Formula; Symmetry; Case; Method; Remark; Result
Y3Ta6Co3Si2H3C3; #166; -; ML-PBEsol; -; shear modulus 102 GPa
La3Se4; #220; -; ML-r2SCAN+rVV10; -; plasma frequency 2.06 eV
Zn2SiMo6O15; #2; -; ML-HSE06; -; predicted band gap 1.56 eV
perovskite YScO3(100)/cubic BN(100) heterointerface; -; -; ML-r2SCAN+rVV10 with HSE06 band edges; -; valence offset (film less substrate) -2.14 eV
amorphous Zr51Ge49 oxide; -; -; ML-r2SCAN+rVV10; a learned potential made the glass; formation energy -2.70 eV/atom
SrCo6Ge2P5Pd2; #63; -; ML-r2SCAN; -; formation energy -0.51 eV per atom
amorphous Al46Ta29Si25 oxide; -; -; an ML model of a learned potential; -; density 4.15 g/cm³
Mg17CoO18; #164; -; ML-r2SCAN+U and HSE06; -; static dielectric constant 9.5
a-GaSbTeSe (atomic ratio Ga:Sb:Te:Se = 13:8:20:59); -; -; ML-r2SCAN+D3; a learned potential made the glass; formation energy -0.17 eV/atom
In(101) on TeO2(100) (paratellurite structure); -; -; ML-r2SCAN+rVV10 with HSE06 band edges; -; electron barrier 1.61 eV
Ba2IrNbO6; #225; point defect K_Ba; an ML model of the study of a defect (r2SCAN, against HSE06's band edges); further charges may be stable; defect's formation energy in mid-gap, under the growth that favours it -0.71 eV
1L-MoSi2N4 in contact with TiC(100); -; -; ML-r2SCAN+rVV10; -; unrelaxed work of separation 0.39 J/m²
amorphous Ba62Nb38 oxide; -; -; ML-r2SCAN with HSE06's shift; "a learned potential made the glass; this method failed a lab check"; predicted Tauc gap 4.83 eV
ordered Cd0.5Zn0.5Se; #115; at 300 K; ML-r2SCAN+rVV10; -; isotopically pure lattice thermal conductivity 7.0 W/(m K)
Cs2Ca2AsP; P4mm; -; ML-HSE06; -; predicted band gap 2.22 eV
RbTa2Ge2Te5As2; #9; -; ML-r2SCAN+rVV10; -; plasma frequency 1.74 eV